Machine-learning estimates, not calculations

formula	theory	remark	separation work [J m⁻²]
Ti₂AlC(0001) [P6₃/mmc]/LaCu₂(0001) [P6/mmm] stack	estimated r2SCAN+rVV10	-	3.76
Pm-3m BaMoO3(100) on Fm-3m TaC(100)	estimated r2SCAN+rVV10	-	1.6
P63/mmc MnAs(10-10) on R-3 Y6WO12(11-20)	estimated r2SCAN+rVV10	this method failed a lab check: work of separation	0.68
Fe₃C(110) [Pnma]/NbRu(110) [P4/mmm] stack	estimated r2SCAN+rVV10	-	4.36
R-3c AlF3(01-12) on P2/c ZnWO4(010)	estimated r2SCAN+rVV10	-	0.67
YSi₂(112̄0) [P6/mmm]/K₂PtS₂(011) [Immm] stack	estimated r2SCAN+rVV10	this method failed a lab check: work of separation	0.42
Ti₃SiC₂(0001) [P6₃/mmc]/MoO₂(101) [P4₂/mnm] stack	estimated r2SCAN+rVV10	-	4.24
SrGa₄(112) [I4/mmm]/ZrTe(101̄0) [P6̄m2] stack	estimated r2SCAN+rVV10	-	0.7
R-3m MoB2(01-12) on P-3m1 MgCl2(0001)	estimated r2SCAN+rVV10	this method failed a lab check: work of separation	0.55
AuSn(0001) [P6₃/mmc]/PmPo(100) [Fm3̄m] stack	estimated r2SCAN+rVV10	-	1.44
CdS(112̄0) [P6₃mc]/MgTe₂(100) [Pa3̄] stack	estimated r2SCAN+rVV10	-	0.91
LaGa₂(0001) [P6/mmm]/Zr₅Te₄(100) [I4/m] stack	estimated r2SCAN+rVV10	-	1.04